ordered Ba0.75Ca2.25N2 in P3m1, no. 156 / ML-r2SCAN / estimated bandgap energy 1.12 eV
SrSnO3/LaIn0.25Sc0.75O3 (substrate: YInO3(001)) / an ML model of a dielectric-dependent hybrid + spin-orbit coupling (remark: this method failed a lab check) / conduction band lineup (LaSc0.75In0.25O3 measured from SrSnO3) 2.74 eV
Ta(110)–1L SnSe interface / ML-r2SCAN+rVV10 with HSE06 band edges (remark: this method failed a lab check) / Schottky barrier height for electrons 0.81 eV
Nb-Cr-Ta compound NbCrTa in P63/mmc, no. 194, (20-23) surface plane / ML-r2SCAN / WF 3.97 eV